ML-DFT (r2SCAN) predicts that the (100) surface of monoclinic Ba2Zn3VS6 (barium zinc vanadium sulfide) [No. 15] (from the bulk band edges) has a conduction band minimum below the vacuum level of 2.45 eV.
ML-r2SCAN+U predicts that the (100) surface of cubic MnAl2O4 (manganese aluminum oxide) [No. 227] (from the bulk band edges) has a conduction band minimum below the vacuum level of 1.38 eV.
ML-DFT (r2SCAN) predicts that the (110) surface of orthorhombic Ho3InS6 (holmium indium sulfide) [No. 58] (from the bulk band edges) (remark: 4f levels left out) has a conduction band minimum below the vacuum level of 4.95 eV.
ML-hybrid DFT (HSE06) gives the (31-1) surface of monoclinic Ca2P2O7 [No. 12] (from the bulk band edges) a conduction band minimum below the vacuum level of 0.74 eV.
ML-r2SCAN+rVV10 predicts that the (111) surface of LiGeO2F [P212121] (from the bulk band edges) has a conduction band minimum below the vacuum level of 3.90 eV.
ML-hybrid DFT (HSE06) gives the (31-1) surface of NaCaScF6 [C2/c] (from the bulk band edges) a conduction band minimum below the vacuum level of 1.43 eV.
ML-r2SCAN+rVV10 gives the (100) surface of AlAsTe [P213] (from the bulk band edges) a conduction band minimum below the vacuum level of 4.21 eV.
ML-DFT (r2SCAN) predicts that the (0001) surface of hexagonal CrN2 (chromium nitride) [No. 187] (from the bulk band edges) has a conduction band minimum below the vacuum level of 5.85 eV.
ML-hybrid DFT (HSE06) gives the (001) surface of tetragonal RbZn2InS4 (rubidium zinc indium sulfide) [No. 121] (from the bulk band edges) a conduction band minimum below the vacuum level of 0.61 eV.
ML-hybrid DFT (HSE06) predicts that the (102) surface of tetragonal La2Zn2SbPO2 [No. 99] (from the bulk band edges) has a conduction band minimum below the vacuum level of 2.92 eV.
ML-hybrid DFT (HSE06) predicts that the (110) surface of monoclinic Pr(SO4)Cl [No. 14] (from the bulk band edges) (remark: 4f levels left out) has a conduction band minimum below the vacuum level of 2.61 eV.
ML-hybrid DFT (HSE06) predicts that the (0001) surface of MgAl3Ge3 [P-3m1] (from the bulk band edges) has a conduction band minimum below the vacuum level of 3.77 eV.
ML-hybrid DFT (HSE06) predicts that the (001) surface of tetragonal Ra2HfS4 (radium hafnium sulfide) [No. 139] (from the bulk band edges) has a conduction band minimum below the vacuum level of 3.05 eV.
ML-DFT (r2SCAN) predicts that the (12-30) surface of Y2Si3O9 [P63/m] (from the bulk band edges) has a conduction band minimum below the vacuum level of 1.88 eV.
ML-hybrid DFT (HSE06) gives the (01-12) surface of rhombohedral Ca3GeS3 [No. 148] (from the bulk band edges) a conduction band minimum below the vacuum level of 2.43 eV.
ML-r2SCAN+rVV10 predicts that the (-113) surface of triclinic Fe6H3B3F9K3 [No. 2] (from the bulk band edges) has a conduction band minimum below the vacuum level of 2.55 eV.
ML-DFT (r2SCAN) predicts that the (001) surface of zircon-type YbVO4 (from the bulk band edges) has a conduction band minimum below the vacuum level of 5.96 eV.
ML-DFT (r2SCAN) predicts that the (111) surface of cubic Ba2ZnSO6 [No. 225] (from the bulk band edges) has a conduction band minimum below the vacuum level of 1.98 eV.
ML-hybrid DFT (HSE06) predicts that the (010) surface of triclinic K2MgSi3O8 [No. 1] (from the bulk band edges) has a conduction band minimum below the vacuum level of 0.37 eV.
ML-hybrid DFT (HSE06) gives the (100) surface of monoclinic TlNbOI4 [No. 5] (from the bulk band edges) a conduction band minimum below the vacuum level of 5.07 eV.
ML-r2SCAN+rVV10 predicts that the (100) surface of orthorhombic Rb2WOBr5 [No. 62] (from the bulk band edges) has a conduction band minimum below the vacuum level of 4.38 eV.
ML-hybrid DFT (HSE06) predicts that the (011) surface of monoclinic Ca3SnO4 (calcium tin oxide) [No. 12] (from the bulk band edges) has a conduction band minimum below the vacuum level of 1.15 eV.
ML-hybrid DFT (HSE06) predicts that the (120) surface of CsCaTiTeIO9 [P4/m] (from the bulk band edges) has a conduction band minimum below the vacuum level of 3.35 eV.
ML-DFT (r2SCAN) gives the (110) surface of orthorhombic AgYS2 (silver yttrium sulfide) [No. 33] (from the bulk band edges) a conduction band minimum below the vacuum level of 3.80 eV.